Approximate values from a learned model.

tetragonal lithium chromium tungsten oxide (LiCrW₂O₈) in P4̄m2, 300 K by ML-DFT (r2SCAN) => lattice thermal conductivity κ_pure of isotopically pure material 6 W m-1 K-1
monoclinic KGaGePtF₁₁ in P2₁/c, 300 K by ML-DFT (r2SCAN) => lattice thermal conductivity κ_pure of isotopically pure material 1.1 W m-1 K-1
amorphous silicon scandium oxide (Sc/(Si+Sc) = 0.19) by an ML model of a learned potential => mass density 2.4 g/cm3
monoclinic La₂O₆W in C2/c, 300 K by ML-DFT (r2SCAN) => lattice thermal conductivity κ_pure of isotopically pure material 2.7 W m-1 K-1
RbLa4InTe4 in P-3m1 by ML-r2SCAN+rVV10 => predicted Eg 0.0 eV
Sc3MgIr2 in P-3m1, (10-11) surface by ML-DFT (r2SCAN) => meta-GGA (r2SCAN) adsorption energy for *S -3.2 eV
amorphous Ge–As–Sb–S (3 at.% Ge, 5 at.% As, 7 at.% Sb and 85 at.% S) by ML-r2SCAN+rVV10 (remark: a learned potential made the glass) => energy of formation from the elements 0.0 eV per atom
triclinic C₂₀H₂₂Cl₂Br₂O₆PoS₂ in P1̄ by ML-hybrid DFT (HSE06) => predicted Eg 3.8 eV
Cr in Im-3m, dilute Ag solute by ML-DFT (r2SCAN) => enthalpy of solution from the pure element 1.9 eV
orthorhombic barium gallium oxide (Ba₁₆Ga₄O₉) in Cmme by ML-r2SCAN+rVV10 => shear modulus 18 GPa
rhombohedral barium strontium hafnium oxide (Ba₄SrHf₅O₁₅) in R3̄m by ML-DFT (r2SCAN) => bulk modulus B0 171 GPa
ScRh3 on Si(001), with segregated Li by ML-DFT (r2SCAN) => interfacial energy -1.4 J m⁻²
cubic Nb₃W intermetallic in Fm3̄m by ML-DFT-PBEsol => formation enthalpy 0.0 eV per atom
trigonal ZrK₂Cl₃F₃ in P3̄ by ML-DFT (r2SCAN) (remark: without LO-TO splitting) => highest-frequency Γ mode without LO–TO splitting 529 cm-1
MgSrMnO4 in I4mm by ML-r2SCAN+U (remark: without LO-TO splitting) => highest-frequency Γ mode without LO–TO splitting 668 cm-1
triclinic Ga₂Zn₃CdAg₂S₈ in P1, Li-on-Cd substitution (Li_{Cd}) by ML-r2SCAN with HSE06 band edges (remark: further charges may be stable) => E(0/-) - E_VBM 0.2 eV
amorphous Al₂O₃ with a LuAl overlayer by ML-DFT (r2SCAN) (remark: a learned potential made the glass) => unrelaxed work of separation 3.0 J m⁻²
tetragonal copper niobium indium sulfide (Cu₂NbInS₄) in I4̄2m, 300 K by ML-DFT (r2SCAN) => lattice thermal conductivity κ_pure of isotopically pure material 1.2 W m-1 K-1
tetragonal HgNa₂GeTe₄ (001) surface in I4̄ by ML-r2SCAN+rVV10 => ionization energy 5.3 eV
LiY3GeS7 in P63 by ML-DFT (r2SCAN) => formation enthalpy -1.8 eV per atom
orthorhombic rubidium lutetium magnesium sulfide (RbLuMgS₃) in Cmcm, (001)-oriented surface, from the bulk band edges by ML-r2SCAN+rVV10 => ionization energy 5.2 eV
orthorhombic bismuth niobium telluride (Bi₉Nb₄Te) in Ama2 by ML-DFT (r2SCAN) => shear modulus 40 GPa
hexagonal Cr₂AlC(0001)/triclinic Nb₂Se₉(010) stack by ML-r2SCAN+rVV10 (remark: this method failed a lab check) => work of separation 3.3 J m⁻²
amorphous Zr91Si9 oxide by ML-DFT (r2SCAN) (remark: a learned potential made the glass) => low-frequency dielectric constant 22